Estimates, from a fitted model

# ML-estimated band gap [eV]; ML-estimated melting point [K]; ML-estimated Debye temperature [K]
Cd0.926Al0.0627Ga0.0033Te1.008: 1.6 1226 160
Tm2Pd4O11: 1.4 1660 430
beryllium peroxide: 6.6 1245 970
Ag1.88Li0.12SiS3: 2.7 1036 220
Ba2MnCrO6: 1.1 1829 400
AsAuS4 (P-1): 1.7 668 160
SnH5CI1.2Br1.8N2: 2.0 511 150
HgSc2S4: 1.7 1628 260
Pb0.5Si0.5O2: 2.8 1297 370
SrCl2O6: 7.4 626 270
Ba1.92Sr0.08VN3: 1.7 1672 300
Bi4ClI3S4: 1.6 826 140
Yb5P3: 0.60 1827 240
germanium antimonide (F-43m): 0.46 681 220
La3InCuSe7: 1.8 1476 220
La4PO3Cl3: 2.7 1659 270
La2Mn1.99Co0.01Se2O3: 1.4 1838 280
LiBr0.9Cl0.1: 7.3 801 270
RbInSn2W3Se12: 1.1 1065 160
Co0.96Ba0.04Re2O8: 2.7 1073 260
KSbAs2S6: 2.1 710 190
BaEr2Hf3O10: 5.2 2590 440
Zn6Cd3Sn3As10: 0.59 1009 250
Yb0.4Lu0.6FeO3: 1.9 1992 450